At the ML-DFT-r2SCAN level, the point defect v_{Mo}^{0} in Al3Cr2MoRu6 (P4/mmm) (Mo-rich) shows a formation enthalpy of 2.4 eV.
According to ML-DFT-r2SCAN, a neutral Cu vacancy in MgSc3Cu4Rh8 (I4/mmm) (Cu-rich) has a formation enthalpy of 1.5 eV.